Properties predicted by machine learning (not first-principles results).

Task: estimate the ML-r2SCAN with HSE06 band edges result for V_H in Ba2OsO5(OH) (Cm, No. 8) (remark: further charges may be stable).
Answer: (0/-) defect level above the top of the valence band 0.98 eV

Q: What does ML-HSE06 give for In on Pb's site in PbBi2O4 (Pcc2) (remark: further charges may be stable)?
A: The (0/-) defect level above the top of the valence band is 1.93 eV.

Task: estimate the ML-PBE0 result for Mn_Al in AlN (P6_3mc, No. 186) (remark: further charges may be stable).
Answer: (0/-) defect level above the top of the valence band 2.40 eV

Task: estimate the ML-DD-RSH-CAM result for Sb_Sn in CdSnP2 (I-42d, No. 122) (remark: further charges may be stable).
Answer: (0/-) defect level above the top of the valence band 1.50 eV

Task: estimate the ML-r2SCAN with HSE06 band edges result for Co_Ge in orthorhombic CaGe2O5 (remark: further charges may be stable).
Answer: (0/-) defect level above the top of the valence band 2.44 eV

Q: What does ML-DD-RSH-CAM give for C_O in SrSeO3 (P2_1/m, No. 11) (remark: further charges may be stable)?
A: The (0/-) defect level above the top of the valence band is 4.51 eV.

Task: estimate the ML-HSE06 result for V_H in C2HK5N4 (P4/ncc, No. 130) (remark: further charges may be stable).
Answer: (0/-) defect level above the top of the valence band 3.90 eV

Q: What does ML-r2SCAN with HSE06 band edges give for Mg on As's site in BAs (F-43m) (remark: further charges may be stable)?
A: The (0/-) defect level above the top of the valence band is 0.50 eV.

Q: What does ML-DD-RSH-CAM give for N_S in AgScP2S6 (P-31c, No. 163) (remark: further charges may be stable)?
A: The (0/-) defect level above the top of the valence band is 0.91 eV.

Task: estimate the ML-r2SCAN with HSE06 band edges result for a vanadium dopant on a Cu site in Cu2Ga2Se3S (C2, No. 5) (remark: further charges may be stable).
Answer: (0/-) defect level above the top of the valence band 1.65 eV

Q: What does ML-r2SCAN with HSE06 band edges give for P vacancy in Si3P4 (P31c) (remark: further charges may be stable)?
A: The (0/-) defect level above the top of the valence band is 0.84 eV.

Q: What does ML-r2SCAN with HSE06 band edges give for N on S's site in TlTaS3 (Pnma) (remark: further charges may be stable)?
A: The (0/-) defect level above the top of the valence band is 0.06 eV.

Q: What does ML-DD-RSH-CAM give for Li_Mg in GaMg2NbN4 (Pmn2_1, No. 31) (remark: further charges may be stable)?
A: The (0/-) defect level above the top of the valence band is 1.05 eV.

Task: estimate the ML-r2SCAN+rVV10 with HSE06 band edges result for a vanadium dopant on a Sn site in Ba3Co3Sn3Se13 (Pnma, No. 62) (remark: further charges may be stable).
Answer: (0/-) defect level above the top of the valence band 0.89 eV

Q: What does ML-HSE06 give for N on O's site in BaSr2Ti2O7 (I4/mmm) (remark: further charges may be stable)?
A: The (0/-) defect level above the top of the valence band is 1.58 eV.

Q: What does ML-r2SCAN with HSE06 band edges give for As vacancy in LaAl2Ga21As16P8 (P-1) (remark: further charges may be stable)?
A: The (0/-) defect level above the top of the valence band is 0.78 eV.

Task: estimate the ML-HSE06 result for Ga_Zn in ZnGa4ON4 (Cmc2_1, No. 36) (remark: further charges may be stable).
Answer: (0/-) defect level above the top of the valence band 3.11 eV

Task: estimate the ML-HSE06 result for Ga vacancy in Ga4SiSb2Se (I-42m) (remark: further charges may be stable).
Answer: (0/-) defect level above the top of the valence band 0.22 eV

Task: estimate the ML-r2SCAN with HSE06 band edges result for Sn_As in IrAs3 (Im-3, No. 204) (remark: further charges may be stable).
Answer: (0/-) defect level above the top of the valence band 0.00 eV

Q: What does ML-DD-RSH-CAM give for V_Cu in SnCu2GeS4 (P3_221, No. 154) (remark: further charges may be stable)?
A: The (0/-) defect level above the top of the valence band is 0.04 eV.

Task: estimate the ML-r2SCAN+rVV10 with HSE06 band edges result for N_Te in BaGaAlTe4 (P4/nbm, No. 125) (remark: further charges may be stable).
Answer: (0/-) defect level above the top of the valence band 0.46 eV

Q: What does ML-r2SCAN with HSE06 band edges give for Bi_O in Bi4Ti3O12 (C2/m, No. 12) (remark: further charges may be stable)?
A: The (0/-) defect level above the top of the valence band is 2.44 eV.

Q: What does ML-r2SCAN+rVV10 with HSE06 band edges give for Ni_Cd in CsNiCl3-type CsCdBr3 (remark: further charges may be stable)?
A: The (0/-) defect level above the top of the valence band is 3.15 eV.

Task: estimate the ML-r2SCAN with HSE06 band edges result for N on O's site in ZnTa2O6 (P42/mnm) (remark: further charges may be stable).
Answer: (0/-) defect level above the top of the valence band 1.41 eV

Q: What does ML-DD-RSH-CAM give for Li_Sr in Sr2BTaO6 (C2/m, No. 12) (remark: further charges may be stable)?
A: The (0/-) defect level above the top of the valence band is 1.86 eV.

Task: estimate the ML-HSE06 result for S on N's site in Cd(SCN)2 (C2/c) (remark: further charges may be stable).
Answer: (0/-) defect level above the top of the valence band 2.69 eV

Task: estimate the ML-HSE06 result for V_Ag in Ag2CdPuS4 (I-42m, No. 121) (remark: further charges may be stable).
Answer: (0/-) defect level above the top of the valence band 0.07 eV

Q: What does ML-HSE06 give for I_O in PdSe2O5 (C2/c, No. 15) (remark: further charges may be stable)?
A: The (0/-) defect level above the top of the valence band is 2.28 eV.

Task: estimate the ML-HSE06 result for Sm_Hf in Hf3ZrO8 (I-42m, No. 121) (remark: further charges may be stable; 4f levels left out).
Answer: (0/-) defect level above the top of the valence band 0.73 eV

Task: estimate the ML-r2SCAN with HSE06 band edges result for C_I in C15H16INO (P-1, No. 2) (remark: further charges may be stable).
Answer: (0/-) defect level above the top of the valence band 2.20 eV

Q: What does ML-HSE06 give for Zn_Se in Cs2MoSe4 (P-42m, No. 111) (remark: further charges may be stable)?
A: The (0/-) defect level above the top of the valence band is 1.89 eV.

Q: What does ML-DD-RSH-CAM give for interstitial B in CdB2C2 (Cmce) (remark: further charges may be stable)?
A: The (0/-) defect level above the top of the valence band is 1.30 eV.